A fitted model's guesses for possibly hypothetical materials

monoclinic B1 Li3 O8 P2 in C2/m; ML-r2SCAN+U; hole eff. mass: 4.8 m_0
CuRe2S4O4 in C2/m; ML-r2SCAN+U+rVV10; hole eff. mass: 2.98 m_0
Rb2Ti(OH)6 in R-3; ML-r2SCAN+rVV10; hole eff. mass: 7.3 m_0
monoclinic Cr2 Cu1 O8 P2 in C2/c; ML-r2SCAN+U; hole eff. mass: 10.0 m_0
trigonal Ca1 Cs3 F13 Hf1 Mg2 in P3; ML-r2SCAN; hole eff. mass: 31.2 m_0
rhombohedral Br6 Li2 Pb1 Sr1 in R3; ML-r2SCAN+rVV10; hole eff. mass: 3.10 m_0
Sm2(SeO3)3 in P-1; ML-r2SCAN; hole eff. mass: 5.5 m_0
LiNiTlF6 in P42nm; ML-r2SCAN+U; hole eff. mass: 13.0 m_0
orthorhombic F3 Ga1 V1 in Imma; ML-r2SCAN+U; hole eff. mass: 14.0 m_0
orthorhombic Ag2 Bi1 Ga1 S4 in Pmn2_1; ML-r2SCAN; hole eff. mass: 0.95 m_0
monoclinic C16H12N2O5Pb in C2/c; ML-r2SCAN+rVV10; hole eff. mass: 6.3 m_0
monoclinic Ca1 O5 P1 V1 in P2_1; ML-r2SCAN; hole eff. mass: 3.4 m_0